Estimates for ideal, clean interfaces

Crystal; Functional; Remark; W_sep [J m-2]
Pm-3m ZrRh3(100) on P63/mmc Co(10-10); ML-predicted r2SCAN+rVV10; -; 4.3
hexagonal Hf5Ge3(10-11)/α-Ga(001) interface; ML-predicted r2SCAN+rVV10; -; 2.6
hexagonal BaAg5(11-21)/monoclinic magnesium tungstate (010) interface; ML-predicted r2SCAN+rVV10; this method failed a lab check: work of separation; 0.6
Td-WTe2(001)/rock-salt magnesium oxide (100) interface; ML-predicted r2SCAN+rVV10; this method failed a lab check: work of separation; 0.4
P63/mmc NbSe2(0001) on R-3m SrSn2As2(0001); ML-predicted r2SCAN+rVV10; -; 0.4
Pm-3m LuMg(100) on R-3m RbLuSe2(10-14); ML-predicted r2SCAN+rVV10; this method failed a lab check: work of separation; 0.9
rhombohedral calcium cyanamide (01-12)/cubic aluminum phosphide (100) interface; ML-predicted r2SCAN+rVV10; -; 1.1
rhombohedral PdCoO2(01-12)/rhombohedral trinickel diselenide (10-11) interface; ML-predicted r2SCAN+rVV10; -; 1.5
fcc aluminum(110)/tetragonal bismuth oxybromide (001) interface; ML-predicted r2SCAN+rVV10; this method failed a lab check: work of separation; 0.3
cubic PdCu3(110)/bcc chromium(100) interface; ML-predicted r2SCAN+rVV10; -; 3.7
hexagonal NdGa2(10-12)/cubic tantalum nitride (100) interface; ML-predicted r2SCAN+rVV10; -; 1.9
C15 NdPt2(100)/cubic zinc selenide (100) interface; ML-predicted r2SCAN+rVV10; this method failed a lab check: work of separation; 2.1